Within ML-r2SCAN with HSE06's shift, (TiO2)0.658(Ta2O5)0.315(Ga2O3)0.027 glass (remark: a learned potential made the glass; this method failed a lab check) is found to have an estimated optical band gap (Tauc) of 4.24 eV.
the In0.5Al0.3125Ga0.1875Sb/In0.9375Ga0.0625Sb interface, coherently strained to (001)-oriented InSb was studied in ML-HSE06 + spin-orbit coupling (remark: this method failed a lab check), where its conduction band offset E_c(second layer) − E_c(first layer) equals -0.29 eV.
GaSb(110) with an AuGa overlayer was studied in ML-DFT (r2SCAN), where its interfacial energy per unit area (γ_int) equals 0.58 J m⁻².
C12H9InSe6 (Pmc2_1, #26) was studied in ML-r2SCAN+rVV10, where its m_h equals 2.99 m_0.
A neutral Pd vacancy defect in Ta2PdS5 (Cmcm, #63) (Pd-rich) was studied in ML-r2SCAN+rVV10, where its formation energy equals 1.25 eV.
BaNd3Te3Rh3O19 (P-6m2) (temperature: 300) was studied in ML-r2SCAN+rVV10, where its r2SCAN-BTE orientationally averaged lattice thermal conductivity at 300 K in the isotopically pure limit equals 5.8 W/m-K.
Within ML-r2SCAN+U, AlMnO(AsO4) (P-1, #2) is found to have a heat of formation of -2.22 eV/atom.
Within ML-r2SCAN+rVV10, Li3AgGe (R3m, #160) is found to have a compression modulus of 44.7 GPa.
Within ML-r2SCAN with HSE06's shift, amorphous La55W45 oxynitride with 46% N (remark: a learned potential made the glass; this method failed a lab check) is found to have an estimated optical band gap (Tauc) of 3.33 eV.
Within ML-r2SCAN+rVV10, the single-layer BiOBr/HfSiS interface is found to have an unrelaxed work of separation W_sep of 0.23 J m⁻².
Within ML-DFT (r2SCAN), Ba2Ca3Hf10Mg6Ti4 (R-3m, #166) is found to have a compression modulus of 42.8 GPa.
Within ML-r2SCAN+rVV10 with HSE06 band edges, a Sb dopant on a Ge site in GeOCl (P4/nmm, #129) (remark: further charges may be stable) is found to have a (+/0) defect level above the top of the valence band of 2.30 eV.